# A fitted model's guesses (not simulated directly)

With ML-r2SCAN, of the electrons alone, at long wavelengths, we obtain for LiYGaPN<sub>4</sub> in I-4, No. 82 a birefringence Δn of 0.053.
With ML-HSE06, of the electrons alone, at long wavelengths, we obtain for BaZrOF<sub>4</sub> in Pca2<sub>1</sub>, No. 29 a birefringence Δn of 0.077.
With ML-DFT-r2SCAN, we obtain for BaSO<sub>4</sub> in I4<sub>1</sub>/amd, No. 141 a birefringence Δn of 0.053.
With ML-DFT-HSE06, we obtain for AgAlSiTe4 in I-4 a birefringence Δn of 0.020.
Calculations on MoSbS<sub>4</sub> in P2<sub>1</sub>/c, No. 14 with ML-DFT-HSE06 yield a birefringence Δn of 0.983.
With ML-DFT-HSE06, we obtain for Ba7SrTi8O24 in I4mm a birefringence Δn of 0.078.
With ML-r2SCAN, of the electrons alone, at long wavelengths, we obtain for SnSeS in P2<sub>1</sub>/c, No. 14 a birefringence Δn of 0.275.
With ML-r2SCANh, of the electrons alone, at long wavelengths, we obtain for PbTi<sub>2</sub>O<sub>6</sub> in R-3, No. 148 a birefringence Δn of 0.158.